At the ML-r2SCAN level, Co7 Ni2 (P-31m, no. 162) (remark: probably metallic, and in good metals electrons carry most of the heat) shows a lower limit of lattice thermal conductivity of 1.46 W m⁻¹ K⁻¹.
According to ML-r2SCAN, Au3 B3 In1 Mo3 Rb3 (R3m, no. 160) (remark: probably metallic, and in good metals electrons carry most of the heat) has a lower limit of lattice thermal conductivity of 0.482 W m⁻¹ K⁻¹.
According to ML-r2SCAN, MgRu2B2 (I4/mmm) (remark: probably metallic, and in good metals electrons carry most of the heat) has a lower limit of lattice thermal conductivity of 1.42 W m⁻¹ K⁻¹.
At the ML-r2SCAN+U level, Cu2CoMn3(AsO4)6 (P1) shows a lower limit of lattice thermal conductivity of 1.36 W m⁻¹ K⁻¹.
According to ML-r2SCAN+rVV10, Cs4GeS4 (Cc) has a lower limit of lattice thermal conductivity of 0.275 W m⁻¹ K⁻¹.
At the ML-r2SCAN level, Ca5 Zn4 (C2/m, no. 12) (remark: probably metallic, and in good metals electrons carry most of the heat) shows a lower limit of lattice thermal conductivity of 0.440 W m⁻¹ K⁻¹.
According to ML-r2SCAN, TiCuGaAl (Pmmm) (remark: probably metallic, and in good metals electrons carry most of the heat) has a lower limit of lattice thermal conductivity of 1.29 W m⁻¹ K⁻¹.
At the ML-r2SCAN+U level, O5 Ru1 Sr3 (I4/mcm, no. 140) shows a lower limit of lattice thermal conductivity of 1.03 W m⁻¹ K⁻¹.
According to ML-r2SCAN, NbVCo4Ir (P3m1) (remark: probably metallic, and in good metals electrons carry most of the heat) has a lower limit of lattice thermal conductivity of 1.16 W m⁻¹ K⁻¹.
At the ML-r2SCAN+rVV10 level, EuHgSnS4 (Ama2) shows a lower limit of lattice thermal conductivity of 0.473 W m⁻¹ K⁻¹.
At the ML-r2SCAN level, Al3 In1 N16 Ti11 (P6<sub>3</sub>/mmc, no. 194) (remark: probably metallic, and in good metals electrons carry most of the heat) shows a lower limit of lattice thermal conductivity of 2.30 W m⁻¹ K⁻¹.
According to ML-r2SCAN, In3 Ir1 Nb3 Rh1 (P-6, no. 174) (remark: probably metallic, and in good metals electrons carry most of the heat) has a lower limit of lattice thermal conductivity of 0.789 W m⁻¹ K⁻¹.
At the ML-r2SCAN+rVV10 level, Bi5 O3 Zn1 (I-4m2, no. 119) (remark: probably metallic, and in good metals electrons carry most of the heat) shows a lower limit of lattice thermal conductivity of 0.350 W m⁻¹ K⁻¹.
At the ML-r2SCAN level, Y6ZnGa (P4/mmm) (remark: probably metallic, and in good metals electrons carry most of the heat) shows a lower limit of lattice thermal conductivity of 0.553 W m⁻¹ K⁻¹.
According to ML-r2SCAN, Nb1 Sr9 Ta3 Y3 Zn4 (Cmcm, no. 63) (remark: probably metallic, and in good metals electrons carry most of the heat) has a lower limit of lattice thermal conductivity of 0.373 W m⁻¹ K⁻¹.
At the ML-r2SCAN level, Co9 Cr2 Fe4 Ni2 Pt1 (Pm, no. 6) (remark: probably metallic, and in good metals electrons carry most of the heat) shows a lower limit of lattice thermal conductivity of 1.32 W m⁻¹ K⁻¹.